| Formula | Symmetry | Method | Result |
|---|---|---|---|
| NdMnTcO₅ | P1̄ | ML-r2SCAN+U and HSE06 | electronic permittivity 5.55 |
| CuSnF₆ | R3̄ | ML-DFT-HSE06 | electronic permittivity 2.25 |
| Ba₈Zn₃Cr₃O₆F₁₉ | P2₁2₁2₁ | ML-DFT-HSE06 | electronic permittivity 2.83 |
| SrTh2GeNb2O12 | C2/c | ML-DFT-HSE06 | electronic permittivity 4.03 |
| SrB₂Se₄ | Cccm | ML-DFT-HSE06 | electronic permittivity 5.48 |
| Ca₃Si₂P₄ | C2/c | ML-r2SCAN and r2SCAN+rVV10 | electronic permittivity 8.3 |
| TiMn₂Ni₂AgO₈ | P1 | ML-DFT-r2SCAN | electronic permittivity 7.02 |
| Ba₂YSbO₆ | Fm3̄m | ML-r2SCANh | electronic permittivity 3.82 |
| MnSb₂O₆ | P3̄1m | ML-DFT-HSE06 | electronic permittivity 3.69 |
| NaHf2(PO4)3 | R-3 | ML-DFT-r2SCAN | electronic permittivity 2.75 |
| LuMnF6 | I4/mmm | ML-DFT-HSE06 | electronic permittivity 2.19 |
| LiBaS2 | P-4m2 | ML-DFT-HSE06 | electronic permittivity 4.43 |
| TlNdS₂ | R3̄m | ML-DFT-r2SCAN | electronic permittivity by r2SCAN 6.65 |
| bodieite (Bi₂(SO₄)(TeO₃)₂) | - | ML-DFT-r2SCAN | electronic permittivity 4.10 |
| Sr₂UO₅ | P2₁/c | ML-DFT-r2SCAN | electronic permittivity by r2SCAN 3.82 |
| ordered Al₀.₂₅Ga₁.₇₅PbSe₂S₂ | R3̄m | ML-DFT-r2SCAN | electronic permittivity by r2SCAN 7.08 |